Estimates, from a fitted model

# ML-estimated bulk modulus B [GPa]; ML-estimated atomic volume [Å³/atom]
NaRuO3 = 126 11.05
Be₂GeFe₃O₇ = 163 9.94
Na2FeO2 = 56 13.43
Au0.13Pd0.87Te2 = 62 24.3
Im3̄ YAu₄P₁₂ = 98 18.85
Y₁.₅₂V₀.₄₈O₃ = 149 13.37
Ga3Co7 = 167 11.75
FeSBr = 21.6 22.1
RbMn₂Cl₅ = 19.0 26.8
Sc₂Ti₂O₇ = 195 11.09
Ca₀.₉₉Sr₀.₀₁CO₃ = 70 11.83
NaFe0.41Cu0.59As = 41.6 19.51
Cu2Mo3Mg0.2N0.8 = 251 12.93
Ti₃CFe₈ = 179 11.98
Fe₂As₂Pb₃O₁₁ = 71 14.15
RbN2.9Fe0.1 = 18.5 19.23
Fe₁₂Ge₅ = 142 12.35
Na₀.₉₅Rb₀.₀₅C = 25.2 18.79
Mg3GeSe5 = 44.8 23.8
CaHo2 = 29.4 35.6
HoW₅ = 230 17.69
YNi₄Au = 157 14.20
AlO9V3 = 45.1 14.01
Sr2Ti2H2OF10 = 53 12.66